Calculated results with some random noise added

Compound, Case, Theory, Transition level ε(-2/-3) measured down from the CBM [eV]
wurtzite AlN, complex of Li incorporated on the Al sublattice and Mg incorporated on the Al sublattice, approximate hybrid DFT (HSE06), 2.27